monoclinic MgGa₂I₈ [C2/m], calculated at 300 K
functional: ML-r2SCAN+rVV10
lattice thermal conductivity without isotope scattering: 0.5 W/(m K)

Al (110)/1L-WSSe (Se side down) contact
functional: ML-r2SCAN+rVV10
work of separation without relaxation: 0.5 J m⁻²

monoclinic Cd₂Nb₈O₂₁ [Cc]
functional: ML-HSE06
ion-clamped dielectric constant: 5.8

cubic RaF₃ [Fm3̄m]
functional: ML-HSE06 with spin-orbit coupling where it matters, over all directions
CBM effective mass: 8 mₑ

triclinic EuGa₇O₁₂ [P1̄], copper incorporated on the europium sublattice
functional: ML-HSE06
remark: further charges may be stable
(+/0) thermodynamic transition level above the valence band edge: 0.3 eV

hexagonal TaSi₂ (101̄0)/rock-salt TmN (100)
functional: ML-r2SCAN+rVV10 with HSE06 band edges
remark: this method failed a lab check; 4f levels left out
Schottky barrier to the conduction band: -0.2 eV

monoclinic Na₇Au₉S₈ [C2], (001) surface plane
functional: ML-RPBE
RPBE adsorption energy of H: 0.8 eV

trigonal Lu₂TeO₆ [P321]
functional: ML-r2SCAN
CBM effective mass: 0.5 mₑ

Ta2Si on AlGaAs2(001)
functional: ML-r2SCAN with HSE06 band edges
remark: this method failed a lab check
Schottky barrier to the conduction band: 0.9 eV

Td-WTe₂/1L-Sb₂Te₃ contact
functional: ML-r2SCAN+rVV10 with HSE06 band edges
remark: this method failed a lab check
Schottky barrier to the conduction band: 0.3 eV

NaSbO₃–SrSnO₃ heterointerface (substrate: SrSnO₃(001))
functional: an ML model of a dielectric-dependent hybrid+SOC
remark: this method failed a lab check
conduction band offset E_c(SrSnO₃) − E_c(NaSbO₃): 1.4 eV

rhombohedral Ba₂Ge₃O₇ [R3̄m]
functional: ML-HSE06
ΔH_f: -2.0 eV/atom

orthorhombic VAsO₄ [Pbcn]
functional: ML-PBEsol
bulk modulus: 33 GPa

cubic Zr₂₆Pd₂₇Si₂₇ [F4̄3m], neutral silicon vacancy, silicon-rich environment
functional: ML-r2SCAN
ΔE_f: 3.1 eV

tetragonal ZnGeP₂ (110)/tetragonal Sm₂O₂Te (103) stack
functional: ML-r2SCAN+rVV10
remark: this method failed a lab check
work of separation W_sep: 0.8 J m⁻²

hexagonal Ti₃Ni₄Al [P6̄m2], (0001) surface plane
functional: ML-r2SCAN
γ_surf: 2.0 J m⁻²